Surrogate-model predictions

Calculations on a complex of a N interstitial and a Ni_i interstitial in silicon with ML-predicted HSE06 yield a complex binding energy with E_F at the valence band's top of 0.76 eV.

Calculations on H at an interstitial site immediately neighbouring Be at an interstitial site in wurtzite GaN with ML-HSE06 yield a binding energy with the Fermi level at the valence band's top of -0.73 eV.

Calculations on As on Ga's site next to interstitial Li in zinc-blende GaAs with surrogate HSE06 yield a complex binding energy for total charge -1 of 0.37 eV.

Calculations on the Ga_Al-Te_N complex in wurtzite AlN with ML-estimated HSE06 yield a fixed-charge binding energy for Ga_Al(0) + Te_N(-1) → Ga_Al–Te_N(-1) of 0.68 eV.

With ML-estimated HSE06, we obtain for one Ni atom in an interstitial position and one Sn atom in place of a host C atom side by side in cubic diamond (C) a binding energy (positive if they attract) (between neutral defects) of 0.55 eV.

Calculations on Ta at a site normally held by Ge directly beside one Na atom in an interstitial position in rutile GeO2 with ML-estimated HSE06 yield a binding energy (positive if they attract) (between neutral defects) of -0.24 eV.

Calculations on the Ag_Ge-N_i pair in diamond-cubic Ge in Fd-3m with ML-HSE06 yield an energy released by the reaction Ag_Ge(-1) + N_i(+1) → Ag_Ge–N_i(0) of 1.2 eV.

With ML-predicted HSE06, we obtain for the H_i defect and one La atom in place of a host B atom side by side in bulk hexagonal BN a binding energy in the neutral charge state of 2.12 eV.

Calculations on Na on the Zr sublattice as a nearest neighbour of one Ta atom in place of a host Zr atom in monoclinic ZrO2 in P21/c with ML-predicted HSE06 yield a complex binding energy for total charge -2 of 0.75 eV.

Calculations on a complex of one Si atom in place of a host Ga atom and P occupying one O site at nearest-neighbour separation in β-Ga2O3 with ML-predicted HSE06 yield a binding energy (positive if they attract) (Fermi level at the conduction band's bottom) of 0.35 eV.

Calculations on the Re_Hf substitutional defect with a single C interstitial as its nearest neighbour in monoclinic HfO2 in P21/c with surrogate HSE06 yield an energy gain upon Re_Hf(0) + C_i(-2) → Re_Hf–C_i(-2) of 1.13 eV.

Calculations on Br in place of one O atom next to substitutional Fe on the Al sublattice in α-Al2O3 with ML-predicted HSE06 yield a binding energy of the complex formed via Br_O(-1) + Fe_Al(-1) → Br_O–Fe_Al(-2) of 1.45 eV.

Calculations on Sn on In's site next to interstitial Mn in bixbyite In2O3 with ML-estimated HSE06 yield a binding energy (positive if they attract) (between neutral defects) of -0.01 eV.

Calculations on a nearest-neighbor pair of Sn on the Mg site and substitutional Cu on the Mg sublattice in MgO in Fm-3m with ML-predicted HSE06 yield a binding energy (positive if they attract) (Cu_Mg(-1) + Sn_Mg(+2) → Cu_Mg–Sn_Mg(+1)) of 1.12 eV.

Calculations on interstitial Mn and a single Y atom replacing Si side by side in β-Si3N4 with surrogate HSE06 yield a binding energy, neutral complex from neutral partners of 3.36 eV.

With surrogate HSE06, we obtain for the Fe_i defect directly beside one S atom in place of a host O atom in α-quartz SiO2 a binding energy with the Fermi level at the valence band's top of -1.09 eV.

With ML-estimated HSE06, we obtain for Li occupying one In site paired with interstitial F at nearest-neighbour distance in zinc-blende InP a complex binding energy, Li_In(-1) + F_i(+1) → Li_In–F_i(0) of 1.29 eV.

With surrogate HSE06, we obtain for F on O's site next to a vacancy of Ce in fluorite CeO2 an association energy for F_O(+1) + v_Ce(0) → F_O–v_Ce(+1) of 0.36 eV.

Calculations on Ti substituting for In next to substitutional Zr on the In sublattice in In0.5Ga0.5As, with In and Ga in alternate (001) planes (the real alloy is mostly random) with surrogate HSE06 yield a binding energy (attraction positive) for Ti_In(+1) + Zr_In(+1) → Ti_In–Zr_In(+2) of -0.27 eV.

Calculations on As occupying one S site and the C_i defect side by side in zinc-blende ZnS with surrogate HSE06 yield a binding energy (positive if they attract) (between neutral defects) of 1.53 eV.

With ML-HSE06, we obtain for a Nb_Ti substitution next to a Si_Ti substitution in rutile TiO2 in P42/mnm a fixed-charge binding energy for Nb_Ti(+1) + Si_Ti(0) → Nb_Ti–Si_Ti(+1) of 0.04 eV.

Calculations on the nearest-neighbour pair of Zn at a site normally held by Ga and the Mo_Ga substitutional defect in 3C-GaP with ML-HSE06 yield a binding energy with the Fermi level at the conduction band's bottom of -0.28 eV.

Calculations on Zr on Si's site next to interstitial Cl in 4H-SiC in P63mc with ML-predicted HSE06 yield a defect-pair binding energy for Zr_Si(0) + Cl_i(-1) → Zr_Si–Cl_i(-1) of 0.81 eV.

With ML-HSE06, we obtain for a nearest-neighbor pair of a Li atom at an interstitial site and Na on the Hf site in HfZrO4 in Pc (an ordered alloy) a binding energy (positive if they attract) (Na_Hf(-1) + Li_i(+1) → Na_Hf–Li_i(0)) of 0.73 eV.